Calculated results with some random noise added

At the approximate HSE06 level, a vacancy of Zn next to a vacancy of Zn in wurtzite ZnO shows a fixed-charge binding energy (q = -3) of -0.31 eV. According to approximate HSE06, the B_Si-Sn_Si complex in α-quartz SiO2 in P3221 (remark: the host may rearrange around B_Si–Sn_Si(-3); B_Si–Sn_Si(-3) may not be converged) has a fixed-charge binding energy (q = -3) of 0.58 eV. At the approximate r2SCAN level, Mn(i) with charge +3 in HfO2 in P21/c (monoclinic, unpaired electrons: 4) shows a kinetic barrier to long-range diffusion (within the (1 0 0) plane) of 2.86 eV. According to approximate HSE06, C in place of one Ga atom next to S replacing a N atom in wurtzite GaN (remark: the host may rearrange around C_Ga–S_N(0)) has a (+1/0) level measured from the valence band maximum of 3.24 eV. At the approximate HSE06 level, the nearest-neighbour pair of the W vacancy and Nb at a site normally held by W in 2H-WS2 shows a thermodynamic charge transition level (-1/-2) from the valence band of 1.01 eV. At the approximate HSE06 level, the Hf_Ga-V_Ga pair in beta-Ga2O3 in C2/m (remark: Hf_Ga–v_Ga can rearrange into a lower defect; v_Ga can rearrange into a lower defect) shows an energy gain upon Hf_Ga(+1) + v_Ga(-3) → Hf_Ga–v_Ga(-2) of 1.7 eV. According to approximate HSE06, Ga on Zr's site next to a vacancy of O in monoclinic ZrO2 has a location of ε(+2/+1) above the valence band edge of 0.31 eV. According to approximate HSE06, the C_Si-Mg_Si complex in 4H-SiC has a transition level for 0/-1 relative to the VBM of 0.63 eV. According to approximate HSE06, a Be atom occupying a C site next to O replacing a C atom in diamond has an equilibrium binding energy at the valence band's top of 4.42 eV. At the approximate HSE06 level, Ga on Al's site next to N on O's site in alpha-Al2O3 in R-3c shows a 0/-1 charge-state transition energy above the VBM of 2.82 eV. According to approximate HSE06, a complex of a gallium atom occupying a silicon site and an extra, interstitial carbon atom in diamond cubic Si in Fd-3m has a transition level above valence band (0/-1) of 0.21 eV. At the approximate r2SCAN level, Ti migration by the vacancy mechanism in CoSi2 in Fm-3m (fluorite-type, on Co's site, paired with a vacancy of Co) shows a long-range migration barrier (in all three dimensions) of 2.64 eV. At the approximate HSE06 level, a complex of one Al atom in place of a host Mg atom and a vacant Mg site at nearest-neighbour separation in rock-salt MgO shows a binding energy, neutral complex from neutral partners of 5.85 eV. At the approximate r2SCAN level, diffusing F interstitials carrying total charge -1 in Cu2O in Pn-3m (cuprite) (remark: The lowest form's or the saddle's largest moves, in the smaller cell and then in HSE06, add up to over 0.8 Å, so HSE06's value is less sure) shows an energy barrier for diffusion (excluding formation) (in all three dimensions) of 0.66 eV. At the approximate HSE06 level, interstitial H in zinc-blende GaP shows a transition level above valence band (+1/-1) of 1.55 eV. At the approximate HSE06 level, O on the N sublattice directly beside the Zr-on-Al substitution in wurtzite AlN shows a binding energy (positive if they attract) (O_N(-1) + Zr_Al(-1) → O_N–Zr_Al(-2)) of 2.54 eV.